Estimated by a model fitted to DFT

estimated r2SCAN+rVV10 run on cubic Pd13Te3(111) on hcp Er(0001) finished: work of separation = 4.34 J/m²
estimated r2SCAN+rVV10 run on tetragonal ZnSnP2(100) on orthorhombic SrSnO3(010) finished: work of separation = 1.01 J/m²
estimated r2SCAN+rVV10 run on hexagonal Ti(10-11) on rhombohedral BaSnF6(01-12) (remark: this method failed a lab check: work of separation) finished: work of separation = 3.54 J/m²
estimated r2SCAN+rVV10 run on Im-3m Na(110) on Pm-3m Ti3AlN(110) finished: work of separation = 1.11 J/m²
estimated r2SCAN+rVV10 run on rhombohedral Sb(0001) on hexagonal Nb4AlC3(0001) finished: work of separation = 1.9 J/m²
estimated r2SCAN+rVV10 run on orthorhombic HfTe5(010) on rhombohedral RbDyS2(11-20) (remark: this method failed a lab check: work of separation) finished: work of separation = 0.35 J/m²
estimated r2SCAN+rVV10 run on cubic Lu2Ti2O7(100) on tetragonal CdSnP2(110) finished: work of separation = 0.8 J/m²
estimated r2SCAN+rVV10 run on hexagonal MoP(10-10) on cubic Si(110) (remark: this method failed a lab check: work of separation) finished: work of separation = 2.24 J/m²
estimated r2SCAN+rVV10 run on orthorhombic CaTi2O4(001) on tetragonal Nb5Ge3(110) finished: work of separation = 2.56 J/m²
estimated r2SCAN+rVV10 run on stannite-type Cu2CdSnTe4(001) on tetragonal Ba2CaWO6(110) finished: work of separation = 0.98 J/m²
estimated r2SCAN+rVV10 run on orthorhombic Ru2Si(010) on cubic Fe4N(100) finished: work of separation = 4.95 J/m²
estimated r2SCAN+rVV10 run on hexagonal Pt2Ge(10-10) on cubic V3Sb(100) finished: work of separation = 4.32 J/m²
estimated r2SCAN+rVV10 run on tetragonal HfH2(112) on ferroelectric orthorhombic HfO2(100) (remark: this method failed a lab check: work of separation) finished: work of separation = 1.62 J/m²
estimated r2SCAN+rVV10 run on Ba(110) on BaO(110) (rock salt structure) (remark: this method failed a lab check: a work of adhesion's change between two substrates) finished: work of separation = 0.87 J/m²
estimated r2SCAN+rVV10 run on Pm-3m LaB6(111) on Fm-3m PbS(110) (remark: this method failed a lab check: work of separation) finished: work of separation = 0.8 J/m²
estimated r2SCAN+rVV10 run on cubic CoAl(110) on cubic TiC(100) finished: work of separation = 2.87 J/m²